Calculated results with some random noise added

rutile SnO2 (P42/mnm), Ga on Sn's site next to Zn on Sn's site / approximate HSE06 / reaction energy gain for Ga_Sn(-1) + Zn_Sn(-2) → Ga_Sn–Zn_Sn(-3) -0.69 eV
hexagonal La2O3, 1NN complex of a single O vacancy with N on the O sublattice / approximate HSE06 (remark: the host may rearrange around N_O(+2); a level of N_O–v_O may be missing) / association energy for N_O(+2) + v_O(+2) → N_O–v_O(+4) -0.38 eV
CaF2 (Fm-3m), nearest-neighbour configuration of a vacant Ca site and Y at a site normally held by Ca / approximate HSE06 / binding energy (positive if they attract) (Y_Ca(+1) + v_Ca(-2) → Y_Ca–v_Ca(-1)) 1.13 eV
zinc-blende InP (F-43m), Be on In's site next to a vacancy of P / approximate HSE06 / E(+2/0) − E_VBM 0.55 eV
bulk 2H-WSe2, nearest-neighbor pair of the W vacancy and a P atom occupying a Se site / approximate HSE06 (remark: P_Se–v_W can rearrange into a lower defect) / ε(-1/-2) referenced to the valence band edge 1.01 eV
monoclinic HfO2, nearest-neighbour configuration of the Ca-on-Hf substitution and Sn on the Hf sublattice / approximate HSE06 (remark: the host may rearrange around Ca_Hf–Sn_Hf(0)) / 0/-2 transition level relative to the CBM (downward) 4.1 eV
β-Ga2O3, complex of substitutional Sn on the Ga site and the V_O defect at nearest-neighbour separation / approximate HSE06 (remark: Sn_Ga–v_O(+3) has rearranged away from the named sites) / binding energy with the Fermi level at mid-gap -0.79 eV
alpha-Al2O3, single H interstitial with Ge substituting for Al as its nearest neighbour / approximate HSE06 / ε(-1/-2) − E_V 6.24 eV
β-Si3N4, complex of Al on the Si site and Hf replacing a Si atom / approximate HSE06 (remark: some electrons of Al_Si–Hf_Si(-2) may be the host's own; some electrons of Al_Si–Hf_Si(-3) may be the host's own) / transition level above valence band (-2/-3) 5.31 eV
baddeleyite (ZrO2), complex of a C_O substitution and Cl at an O site / approximate HSE06 (remark: a level of C_O–Cl_O may be missing) / transition level above valence band (-1/-2) 5.51 eV
zinc-blende GaAs (F-43m), As substituting for Ga paired with a Cu_Ga substitution / approximate HSE06 / binding energy (positive if they attract) (As_Ga(+2) + Cu_Ga(-1) → As_Ga–Cu_Ga(+1)) 0.85 eV
hafnon, HfSiO4, Y occupying one Hf site paired with the Al-on-Si substitution at nearest-neighbour distance / approximate HSE06 / stabilization energy of the pair in Al_Si(0) + Y_Hf(-1) → Al_Si–Y_Hf(-1) 0.09 eV
wurtzite GaN (P63mc), Li_Ga-P_N complex / approximate HSE06 (remark: Li_Ga–P_N can rearrange into a lower defect) / position of the -1/-2 level above the VBM 2.18 eV
rhombohedral LaAlO3, Hf_Al-Sr_La complex / approximate HSE06 / binding energy (positive if they attract) (Hf_Al(+1) + Sr_La(0) → Hf_Al–Sr_La(+1)) 0.62 eV
BN (F-43m), carbon on the nitrogen site paired with a vacancy on the nitrogen site / approximate HSE06 (remark: C_N–v_N can rearrange into a lower defect; v_N can rearrange into a lower defect) / reaction energy gain for C_N(0) + v_N(+1) → C_N–v_N(+1) 1.2 eV
SnO, interstitial W atom with charge +2, tetragonal, unpaired electrons: 2 / approximate HSE06 (remark: The search reached its limit of time before it had tried every likely hop, so a lower path is likelier than usual; r2SCAN's barrier changed by +0.36 eV from the smaller supercell to the larger, so it may not be converged in the cell's size; If the spin changes on the way, to 0 unpaired electrons, the barrier in r2SCAN could be as low as 2.15 eV; If the spin changes on the way, to 0 unpaired electrons, the barrier in HSE06 could be as low as 2.08 eV) / long-range migration barrier (within the (0 0 1) plane) 3.02 eV
diamond (C), As_C-Si_C complex / approximate HSE06 / energy of the +1/-1 transition below the conduction band bottom 0.87 eV
CuAu-I ordered InGaAs2, substitutional C on the As sublattice next to C substituting for As, an ordered alloy / approximate HSE06 / complex binding energy for total charge -2 -0.74 eV
4H-SiC (P63mc), interstitial F next to interstitial O / approximate HSE06 / location of ε(+1/-1) above the valence band edge 1.58 eV
silicon, interstitial C adjacent to H at an interstitial site / approximate HSE06 / binding energy of the neutral pair 3.4 eV
bulk 2H-WS2, Mo on W's site next to O on S's site / approximate HSE06 / reaction energy gain for Mo_W(0) + O_S(0) → Mo_W–O_S(0) 0.5 eV
HfZrO4 (Pc), V_Hf-V_O pair, an ordered alloy / approximate HSE06 (remark: v_Hf–v_O(-6) may not be converged; v_Hf can rearrange into a lower defect) / binding energy of the pair in charge state -6 -0.33 eV
zinc-blende AlAs, -2 state of Zr_Al + V_Al complex / approximate r2SCAN / hopping barrier for long-range diffusion (in all three dimensions) 1.68 eV
ZrSiO4 (I41/amd), interstitial Cu atoms carrying total charge +2, zircon-type, unpaired electrons: 1 / approximate r2SCAN / migration energy (along [0 0 1]) 0.59 eV
Al, Sn_Al–V_Al pair, fcc / approximate r2SCAN / activation energy for migration (in all three dimensions) 0.72 eV
wurtzite AlN (P63mc), complex of carbon replacing a nitrogen atom and zirconium in place of one aluminum atom / approximate HSE06 / binding energy associated with C_N(-1) + Zr_Al(0) → C_N–Zr_Al(-1) 0.1 eV
zinc-blende ZnTe, interstitial Ga atom carrying total charge +1 / approximate HSE06 / hopping barrier for long-range diffusion (in all three dimensions) 1.14 eV
α-quartz SiO2 (P3221), C on Si's site next to F on O's site / approximate HSE06 / binding energy (positive if they attract) (C_Si(0) + F_O(+1) → C_Si–F_O(+1)) 1.68 eV
MgO, Co in interstitial configuration [0], rock-salt, unpaired electrons: 1 / approximate r2SCAN / rate-limiting migration barrier (in all three dimensions) 0.22 eV
cubic In2O3, nearest-neighbor pair of a fluorine atom at an interstitial site and a magnesium atom occupying an indium site / approximate HSE06 (remark: Mg_In–F_i can rearrange into a lower defect; F_i can rearrange into a lower defect) / binding energy associated with Mg_In(-1) + F_i(0) → Mg_In–F_i(-1) 0.39 eV
InGaZnO4 (P2/m), complex of a H_i interstitial and an extra, interstitial O atom, an ordered alloy / approximate HSE06 / transition level above valence band (+1/-1) 2.34 eV
GeO2, +1 state of mobile interstitial Ni, α-quartz, unpaired electrons: 1 / approximate r2SCAN / rate-limiting migration barrier (along [0 0 1]) 0.15 eV